Surrogate-model predictions

wurtzite AlN [P63mc], nearest-neighbor pair of substitutional Y on the Al sublattice and a Si atom occupying a N site
functional: ML-predicted HSE06
remark: shallow levels aren't counted
E(+4/+3) − E_VBM: 0.46 eV

anatase (TiO2), interstitial Cl in the first coordination shell of B substituting for Ti
functional: ML-HSE06
remark: shallow levels aren't counted
depth of the +1/0 level below the CBM: 2.7 eV

monoclinic HfO2 [P21/c], In-on-Hf substitution adjacent to a single Re atom replacing Hf
functional: ML-predicted HSE06
reaction energy gain for In_Hf(-1) + Re_Hf(0) → In_Hf–Re_Hf(-1): 0.06 eV

α-quartz SiO2 [P3221], interstitial Cr and As occupying one Si site on neighbouring sites
functional: estimated HSE06
reaction energy gain for As_Si(-1) + Cr_i(+1) → As_Si–Cr_i(0): 2.45 eV

c-In2O3, Cl_i interstitial beside C substituting for In
functional: ML-predicted HSE06
remark: shallow levels aren't counted
transition level above valence band (+3/+2): 0.11 eV

SiC, Mg_C–V_C complex in the -4 charge state, 4H
functional: ML-predicted r2SCAN
hopping barrier for long-range diffusion: 4.13 eV

HfSiO4 [I41/amd], Ba_Hf-P_Si pair
functional: ML-HSE06
Fermi-level-dependent binding energy at the conduction band's bottom: -1.91 eV

zinc-blende ZnSe, Hf_Zn-Ti_Zn complex
functional: ML-HSE06
remark: shallow levels aren't counted
transition level above valence band (+4/+3): 0.22 eV

ZrO2 [P42/nmc], vacancy-mediated Cu diffusion, tetragonal, on Zr's site, paired with a vacancy of Zr, charge -6
functional: ML-predicted r2SCAN
hopping barrier for long-range diffusion: 2.52 eV

diamond, Na on C's site next to P on C's site
functional: estimated HSE06
energy gain upon Na_C(+1) + P_C(+1) → Na_C–P_C(+2): 0.11 eV

zinc-blende GaAs, nearest-neighbor pair of a N_As substitution and bromine in place of one arsenic atom
functional: estimated HSE06
reaction energy gain for Br_As(+2) + N_As(0) → Br_As–N_As(+2): 0.11 eV

YF3 [Pnma], F-site Ga with an adjacent F vacancy [+5], orthorhombic
functional: surrogate r2SCAN
migration barrier: 2.03 eV

β-Ga2O3 [C2/m], Li_Ga-O_i complex
functional: surrogate HSE06
pair binding energy for a Fermi level at the conduction band's bottom: -1.02 eV

c-Si, Ca_Si substitution next to a F_i interstitial
functional: estimated HSE06
pair binding energy (Ca_Si(0) + F_i(+1) → Ca_Si–F_i(+1)): 1.47 eV

wurtzite BeO, Ba_Be–V_Be complex in the -2 charge state
functional: ML-r2SCAN
kinetic barrier to long-range diffusion: 2.52 eV

2H-MoS2 [P63/mmc], Zn on Mo's site next to interstitial S
functional: estimated HSE06
neutral binding energy: 2.2 eV